According to ML-r²SCAN with HSE06 band edges, Y vacancy in LiY2SbO6 [P21/c] (in the growth that favours it most) (remark: further charges may be stable) has a formation energy ΔEf with the Fermi level at the center of the bandgap of 1.48 eV.

According to ML-r²SCAN with HSE06 band edges, a P substitutional on As (PAs) in indium arsenate [P21/c] (in the growth limit that most favours this defect) (remark: further charges may be stable) has a formation energy ΔEf with the Fermi level at the center of the bandgap of 0.10 eV.

According to ML-r²SCAN with HSE06 band edges, La on Ca's site in CaGeO3 [Pnma] (in the growth that favours it most) (remark: further charges may be stable) has a formation energy ΔEf with the Fermi level at the center of the bandgap of -0.94 eV.

At the ML-r²SCAN with HSE06 band edges level, an Al substitutional on Li (AlLi) in LiTlSrO3 [P21/m] (in the growth limit that most favours this defect) (remark: further charges may be stable) shows a formation energy ΔEf with the Fermi level at the center of the bandgap of 0.76 eV.

According to ML-r²SCAN with HSE06 band edges, an As substitutional on Se (AsSe) in Mg2ZnSeS2 [Cmc21] (in the growth limit that most favours this defect) (remark: further charges may be stable) has a formation energy ΔEf with the Fermi level at the center of the bandgap of 1.10 eV.

At the ML model of the study of a defect (r²SCAN+rVV10, against HSE06's band edges) level, a Li substitutional on Be (LiBe) in HgBe3O4 [Pmn21] (remark: further charges may be stable) shows an E_form (mid-gap Fermi level, growth conditions favoring the defect) of 0.75 eV.

At the ML model of the study of a defect (r²SCAN+rVV10, against HSE06's band edges) level, interstitial F in Ca4Bi2O [I4/mmm] (remark: further charges may be stable) shows an E_form (mid-gap Fermi level, growth conditions favoring the defect) of 0.98 eV.

According to ML-r²SCAN with HSE06 band edges, a vanadium substitutional on Zn in zinc silicon arsenide [I-42d] (in the growth limit that most favours this defect) (remark: further charges may be stable) has a formation energy ΔEf with the Fermi level at the center of the bandgap of 1.44 eV.